{"compound": "AlAgGeS3", "space_group": "P21/m", "system": "S antisite on the Al site, at the defect's most favorable μ limit", "method": "ML-r2SCAN with HSE06 band edges", "remark": "further charges may be stable", "formation energy in the +1 charge state with the Fermi level at the valence band maximum [eV]": 2.8}
{"compound": "trigonal Li2CeP2(0001)/olivine-type Ca2GeO4(100) interface", "method": "ML-r2SCAN+rVV10 with HSE06 band edges", "conduction-band edge of the film above that of the substrate [eV]": -1.0}
{"compound": "Al2GaCo3", "space_group": "P4/mmm", "method": "ML-r2SCAN", "αs (opaque sample) [%]": 48}
{"compound": "Mo5Ta4C", "space_group": "P4/mmm", "method": "ML-r2SCAN", "Debye temperature [K]": 387}